Rough figures, taken from calculations and perturbed at random

| compound | symmetry | case | theory | remark | result |
|---|---|---|---|---|---|
| α-Al2O3 | R-3c | F on O's site next to a vacancy of O | approximate HSE06 | - | (+1/0) thermodynamic transition level above the valence band edge 6.45 eV |
| monoclinic HfO2 | P21/c | Lu on Hf's site next to S on O's site | approximate HSE06 | Lu_Hf–S_O(+7) may not be converged; the host may rearrange around Lu_Hf–S_O(+5); Lu_Hf–S_O(+5) may not be converged; a level of Lu_Hf–S_O may be missing | (+7/+5) thermodynamic transition level above the valence band edge 0.41 eV |
| 4H-silicon carbide | P6$_{3}$mc | O at the C position paired with Sc at the Si position | approximate HSE06 | - | acceptor ionization energy (0/-1) 2.45 eV |
| monoclinic ZrO2 | P21/c | Cl on O's site next to Ta on Zr's site | approximate HSE06 | - | complex binding energy for Cl$_\text{O}$[+1] + Ta$_\text{Zr}$[+1] -> (Cl$_\text{O}$-Ta$_\text{Zr}$)[+2] (energy released on pairing) 0.11 eV |
| HfZrO4 | Pc | C on O's site next to Y on Zr's site, an ordered alloy | approximate HSE06 | - | (+1/-1) thermodynamic transition level above the valence band edge 2.43 eV |